Formula, Symmetry, Case, Method, Remark, Result
amorphous Zn47Ge33Fe20 oxide, -, -, ML-r2SCAN+rVV10, a learned potential made the glass, formation energy per atom (E_form) -1.75 eV/atom
Mo₂C(010) covered by monoclinic MoO₂(010), -, -, ML-r2SCAN+rVV10, this method failed a lab check, work of separation per unit area 3.24 J/m²
a-Ge₄₂Sb₁₁S₄₇ (at.%), -, -, an ML model of a learned potential, -, mass per unit volume 3.82 g cm⁻³
Ca3SnO4, Pmc21, (100) surface, ML-RPBE, -, ΔE_OOH* (RPBE) 3.52 eV
hexagonal Hf₉As₁₀Rh₃, No. 194, -, ML-r2SCAN+rVV10, -, estimated bandgap 0.00 eV
a-(ZrO₂)₀.₆₇(SrO)₀.₂₁(SiO₂)₀.₁₂, -, -, ML-r2SCAN+rVV10, a learned potential made the glass, density (d) 4.85 g cm⁻³
tetragonal CdZnMn₂Te₄, No. 121, -, ML-r2SCAN+rVV10, -, hole effective mass 0.99 m_e
orthorhombic KCdGaCl₆, No. 54, -, ML-r²SCAN, -, hole effective mass 9.6 m_e